formula & functional & remark & electron injection barrier [eV] \\
\hline
interface between PtPb$_{4}$ and Cd$_{2}$SeTe(001) & ML-r2SCAN with HSE06 band edges & this method failed a lab check & 0.06 \\
interface between HfZn$_{2}$ and Si(110), with segregated Al & ML-r2SCAN with HSE06 band edges & this method failed a lab check & 0.41 \\
interface between VPt and Si(001), with segregated La & ML-r2SCAN with HSE06 band edges & this method failed a lab check & 0.49 \\
interface between RuZn$_{3}$ and AlN(0001) & ML-r2SCAN with HSE06 band edges & this method failed a lab check & 2.68 \\
interface between Ti$_{3}$Rh$_{5}$ and F-terminated diamond(001) & ML-r2SCAN with HSE06 band edges & this method failed a lab check & 0.85 \\
Au on SiGe(110) & ML-r2SCAN with HSE06 band edges & this method failed a lab check & 0.82 \\
interface between C$_{49}$-TiSi$_{2}$ and AlN(0001) & ML-r2SCAN with HSE06 band edges & this method failed a lab check & 2.62 \\
interface between NbN and 6H-SiC(000$\bar{1}$) & ML-r2SCAN with HSE06 band edges & this method failed a lab check & 1.09 \\
interface between YIr and AlN(000$\bar{1}$) & ML-r2SCAN with HSE06 band edges & this method failed a lab check & 2.71 \\
interface between ScSb and InAs(110) & ML-r2SCAN with HSE06 band edges & this method failed a lab check & -0.53 \\
Ni3Sn4 on Si(001) & ML-r2SCAN with HSE06 band edges & this method failed a lab check & 0.60 \\
interface between VSi$_{2}$ and c-BN(001) & ML-r2SCAN with HSE06 band edges & this method failed a lab check & 2.99 \\
interface between Zr$_{3}$In and GaN(000$\bar{1}$) & ML-r2SCAN with HSE06 band edges & this method failed a lab check & 0.14 \\
Zr3Si2 on O-terminated diamond(111) & ML-r2SCAN with HSE06 band edges & this method failed a lab check & 3.48 \\
interface between Zr$_{3}$Si$_{2}$ and ZnO(0001) & ML-r2SCAN with HSE06 band edges & this method failed a lab check & -0.69 \\
TiSb2 on ZnO(000-1) & ML-r2SCAN with HSE06 band edges & this method failed a lab check & 0.24 \\
ErAs on AlGaN2(10-10) & ML-r2SCAN with HSE06 band edges & this method failed a lab check; 4f levels left out & 1.89 \\
interface between Er and GaN(0001) & ML-r2SCAN with HSE06 band edges & this method failed a lab check; 4f levels left out & 1.18 \\
interface between V$_{3}$B$_{2}$ and 6H-SiC(0001) & ML-r2SCAN with HSE06 band edges & this method failed a lab check & 0.79 \\
interface between VIr and AlGaN$_{2}$(000$\bar{1}$) & ML-r2SCAN with HSE06 band edges & this method failed a lab check & 1.55 \\
Ti3Rh5 on α-Ga2O3(0001) & ML-r2SCAN with HSE06 band edges & this method failed a lab check & 0.56 \\
VRh on Si(110), with segregated Te & ML-r2SCAN with HSE06 band edges & this method failed a lab check & 0.40 \\
interface between Pd$_{2}$B and 3C-SiC(110) & ML-r2SCAN with HSE06 band edges & this method failed a lab check & 0.52 \\
interface between BaSi and SiGe(001) & ML-r2SCAN with HSE06 band edges & this method failed a lab check & 0.59 \\
interface between NbIr$_{3}$ and c-BN(110) & ML-r2SCAN with HSE06 band edges & this method failed a lab check & 3.19 \\
SnP3 on N-terminated diamond(110) & ML-r2SCAN with HSE06 band edges & this method failed a lab check & 2.26 \\
interface between LaRh$_{3}$ and H-terminated diamond(111) & ML-r2SCAN with HSE06 band edges & this method failed a lab check & 3.39 \\
interface between La$_{5}$Si$_{3}$ and O-terminated diamond(110) & ML-r2SCAN with HSE06 band edges & this method failed a lab check & 3.15 \\
interface between Ca$_{5}$Ag$_{3}$ and AlSb(001) & ML-r2SCAN with HSE06 band edges & this method failed a lab check & 0.47 \\
interface between Pt$_{2}$Sn$_{3}$ and AlGaN$_{2}$(10$\bar{1}$0) & ML-r2SCAN with HSE06 band edges & this method failed a lab check & 2.13 \\
interface between TaNi$_{2}$Ga and AlN(000$\bar{1}$) & ML-r2SCAN with HSE06 band edges & this method failed a lab check & 2.66 \\
interface between V$_{3}$Si and AlP(001) & ML-r2SCAN with HSE06 band edges & this method failed a lab check & 0.67 \\